# Values estimated by a neural network for known or invented materials (not calculations)

Within ML-r2SCAN+rVV10, the BePbO3 (100) surface (Pnma) is found to have a surface energy of 1.07 J/m2.